Estimates from a network trained on simulations (not calculations):

compound	functional	shortest film–substrate distance [angstrom]
SrY2O4 (100) covered by P (010), fit 2	ML-r2SCAN+rVV10	2.73
P63/mmc AgAlO2(11-20) on C2/m Ni3Sn4(100)	ML-r2SCAN+rVV10	1.91
NdTe (100) covered by ZrH2 (101)	ML-r2SCAN+rVV10	2.34
MoGe2 (100) covered by Na (111)	ML-r2SCAN+rVV10	2.86
Mo (100) covered by BaSiO3 (001)	ML-r2SCAN+rVV10	2.13
P63/mmc VP(10-10) on Pm-3m CsPbF3(110)	ML-r2SCAN+rVV10	1.74
C2/c LaNbO4(110) on R3m NiS(11-20)	ML-r2SCAN+rVV10	2.02
orthorhombic BaTiO3 (100) covered by SrMoO4 (001)	ML-r2SCAN+rVV10	2.08
CaIn2P2 (10-10) covered by MoSe2 (0001)	ML-r2SCAN+rVV10	2.87
Fm-3m NaBr(100) on R-3m CdCN2(11-20)	ML-r2SCAN+rVV10	2.49
P21/c La2Si2O7(011) on P6/mmm MgB2(10-11)	ML-r2SCAN+rVV10	1.58
Mg2SiO4 (101) covered by NdZn (110)	ML-r2SCAN+rVV10	2.35
P63mc MoN(10-10) on P21/c TaON(100)	ML-r2SCAN+rVV10	2.00
Ag2O (110) covered by Ge (100)	ML-r2SCAN+rVV10	1.82
YH2 (111) covered by MoP2 (010)	ML-r2SCAN+rVV10	2.30
hexagonal MoTe2 (0001) covered by AlAs (100)	ML-r2SCAN+rVV10	2.98